All results below come from a machine-learned surrogate that estimates what the named method would give; none is a calculation or measurement. Some random noise has been added.

The impurity-modified work of separation that estimated r2SCAN assigns to Ta-ended TaN(0001) (ε-TaN structure) coated with Ni(001), with 1.1e15 atoms/cm² of Ti at the boundary (remark: not checked against measurements) is 4.5 J/m2.
Question: For HfSi2(111) (C49 structure) covered first with B at 5.3 atoms per nm² and then with Sn(100) (remark: this method has passed no lab check, and failed one on pairs that react), what is the work of separation (relaxed, with the impurity staying on whichever surface gives the lower energy) in estimated r2SCAN+rVV10? Answer: 1.4 J/m².
This section concerns an interface holding S at 12.5 atoms per nm² between Sn(100) and rock salt-type TaN(001) (remark: not checked against measurements), whose interfacial work of separation in estimated r2SCAN is 0.5 J/m2.
Note that the estimated r2SCAN+rVV10 relaxed work of separation (cost per unit area of detaching the film, with the impurity on the more favourable face) for Bi(0001) bonded to Mo-ended SrMoO3(001) (cubic perovskite structure) with 8.2e14 atoms/cm² of C in between (remark: this method has passed no lab check, and failed one on pairs that react) is about 0.65 J/m².
Evaluating the relaxed work of separation (impurity left on the energetically preferred surface) for the Cu(001)/molybdenum disilicide-type MoSi2(001) boundary decorated with a sheet density of 2.0e14 H atoms per cm² (remark: not checked against measurements) with estimated r2SCAN gives 2.7 J/m2.
Q: What is the estimated r2SCAN+rVV10 relaxed work of separation for Pb(001)/Si-ended A15-type Mo3Si(110) with P at an areal density of 6.4 nm^-2 between film and substrate (remark: this method has passed no lab check, and failed one on pairs that react)? A: about 0.75 J/m².
